{"compound": "a-Fe43Ni33B24 (at.%)", "method": "ML-r2SCAN", "remark": "a learned potential made the glass; the modulus is about 15% above a fully relaxed glass's", "Young's modulus of elasticity [GPa]": 164}